According to ML-r2SCAN+rVV10, a ScSe(100) (Fm-3m)/Dy2O3(110) (Ia-3) stack (remark: this method failed a lab check) has a work of separation of 1.10 J/m².
According to ML-r2SCAN+rVV10, a Cu2ZnSiS4(010) (Pmn21)/CuNbO3(110) (C2/m) stack (remark: this method failed a lab check) has a work of separation of 0.57 J/m².
At the ML-r2SCAN+rVV10 level, a BiVO4(010) (C2/c)/Ag2BaSnS4(001) (I222) stack (remark: this method failed a lab check) shows a work of separation of 0.58 J/m².
At the ML-r2SCAN+rVV10 level, Fddd BaAu2P4(001) on P63mc CdS(10-10), fit 2 (remark: this method failed a lab check) shows a work of separation of 0.71 J/m².
At the ML-r2SCAN+rVV10 level, a PbF2(110) (Fm-3m)/Ba2SnO4(001) (I4/mmm) stack, fit 2 (remark: this method failed a lab check) shows a work of separation of 0.73 J/m².
According to ML-r2SCAN+rVV10, Pmn21 AgCd2GaS4(110) on R-3c AlF3(01-12) (remark: this method failed a lab check) has a work of separation of 0.46 J/m².
At the ML-r2SCAN+rVV10 level, a BaMg2Bi2(0001) (P-3m1)/SmRh(111) (Pm-3m) stack (remark: this method failed a lab check) shows a work of separation of 2.29 J/m².
According to ML-r2SCAN+rVV10, a Cu3VS4(110) (P-43m)/GeS(100) (Pnma) stack (remark: this method failed a lab check) has a work of separation of 0.59 J/m².